Calculated results with some random noise added

Task: estimate the approximate HSE06 result for Y on Hf's site next to Y on Hf's site in HfO2 [Pca21].
Answer: 0/-2 charge-state transition energy above the VBM 0.58 eV

Q: What does approximate HSE06 give for a hafnium atom occupying an aluminum site paired with yttrium on the aluminum site in α-Al2O3 [R-3c]?
A: The binding energy of the neutral pair is 0.71 eV.

Task: estimate the approximate HSE06 result for the Ti_Si-O_i pair in 4H-SiC.
Answer: thermodynamic charge transition level (0/-2) from the valence band 2.7 eV

Task: estimate the approximate HSE06 result for a nearest-neighbor pair of interstitial H and B on the Ge site in zinc-blende SiGe [F-43m] (an ordered alloy).
Answer: transition level for 0/-2 relative to the VBM 1.22 eV

Task: estimate the approximate HSE06 result for an extra F atom between lattice sites next to one C atom in place of a host O atom in bixbyite In2O3 (remark: C_O–F_i(+2) can rearrange into a lower defect; F_i can rearrange into a lower defect).
Answer: binding energy in the neutral charge state 3.05 eV

Q: What does approximate HSE06 give for a nearest-neighbor pair of a C_O substitution and carbon replacing an oxygen atom in β-Ga2O3 (remark: the host may rearrange around C_O(+2))?
A: The binding energy of the complex formed via C_O(0) + C_O(+2) → C_O–C_O(+2) is 3.82 eV.

Task: estimate the approximate HSE06 result for a nearest-neighbor pair of a vacant B site and Al replacing a B atom in h-BN [P63/mmc] (remark: Al_B–v_B(0) has rearranged away from the named sites).
Answer: thermodynamic charge transition level (0/-1) from the valence band 2.95 eV

Task: estimate the approximate HSE06 result for Mg on the Hf sublattice and a single C atom replacing O side by side in Hf0.5Zr0.5O2 in hafnia's polar orthorhombic form, with Hf and Zr in alternate (001) planes (remark: the host may rearrange around C_O(+4)).
Answer: binding energy of the pair in charge state +2 3.69 eV

Task: estimate the approximate r2SCAN result for Br_i in the -1 charge state in LaAlO3 [R-3c] (rhombohedral).
Answer: migration barrier (in all three dimensions) 1.82 eV

Task: estimate the approximate HSE06 result for a nearest-neighbor pair of N replacing an O atom and a Ga_Sn substitution in alpha-SnO [P4/nmm].
Answer: (0/-2) level measured from the valence band maximum 0.81 eV

Q: What does approximate r2SCAN give for Ca migration by the interstitial mechanism in ZnTe [F-43m] (zinc-blende, charge +2)?
A: The hopping barrier for long-range diffusion (in all three dimensions) is 1.55 eV.

Task: estimate the approximate HSE06 result for substitutional Ga on the Si sublattice beside C substituting for O in alpha-quartz SiO2 (remark: C_O–Ga_Si can rearrange into a lower defect).
Answer: reaction energy gain for C_O(-1) + Ga_Si(-1) → C_O–Ga_Si(-2) -0.78 eV

Q: What does approximate HSE06 give for a complex of a N_O substitution and S at an O site in B4 ZnO (remark: N_O–S_O can rearrange into a lower defect)?
A: The E(+2/+1) − E_VBM is -0.04 eV.

Q: What does approximate HSE06 give for the Na_Cd-V_Cd pair in zinc-blende CdTe?
A: The -1/-3 thermodynamic level (from VBM) is 0.92 eV.

Task: estimate the approximate HSE06 result for As replacing a N atom next to Sc at a Ga site in wurtzite GaN.
Answer: energy released by the reaction As_N(0) + Sc_Ga(0) → As_N–Sc_Ga(0) -0.19 eV

Q: What does approximate HSE06 give for a complex of hafnium substituting for zirconium and a H_i interstitial in monoclinic ZrO2?
A: The location of ε(+1/-1) above the valence band edge is 4.45 eV.

Q: What does approximate r2SCAN give for the 0 state of N(Si) diffusing via V(Si) in silicon (unpaired electrons: 1) (remark: The program warned of excitonic_instability at the lowest form or on the highest hop, so an electronic state may not be the lowest)?
A: The migration barrier (in all three dimensions) is 3.4 eV.

Q: What does approximate HSE06 give for the nearest-neighbour pair of the O_N substitutional defect and one Hf atom in place of a host Al atom in wurtzite AlN?
A: The +2/+1 ionization level above the VBM is 4.41 eV.

Q: What does approximate HSE06 give for Zn at a Cu site beside a Cl atom occupying an O site in cuprite Cu2O (remark: the host may rearrange around Cl_O–Zn_Cu(-1))?
A: The 0/-1 transition level relative to the CBM (downward) is -0.07 eV.

Q: What does approximate HSE06 give for interstitial Fe, q = +2 in SnO2 [P42/mnm] (rutile, unpaired electrons: 4) (remark: In r2SCAN, at the highest saddle, a mostly filled level lies 0.29 eV above the host's conduction edge, so with that method's gap the defect may not hold this charge there)?
A: The long-range migration barrier (along [0 0 1]) is 0.51 eV.

Q: What does approximate HSE06 give for a nearest-neighbor pair of Ta in place of one Mo atom and P at a S site in bulk 2H-MoS2?
A: The binding energy of the complex formed via P_S(-1) + Ta_Mo(-1) → P_S–Ta_Mo(-2) is -0.71 eV.

Q: What does approximate HSE06 give for C on As's site next to Mg on Ga's site in ZB GaAs?
A: The binding energy at E_F = mid-gap is -0.13 eV.

Q: What does approximate HSE06 give for the N_C-S_C pair in cubic diamond (C)?
A: The depth of the +2/+1 level below the CBM is 4.47 eV.

Task: estimate the approximate HSE06 result for a nearest-neighbor pair of substitutional Si on the Hf sublattice and a P atom occupying a Si site in hafnon, HfSiO4 (remark: the host may rearrange around Si_Hf(+2)).
Answer: equilibrium binding energy at the valence band's top -0.54 eV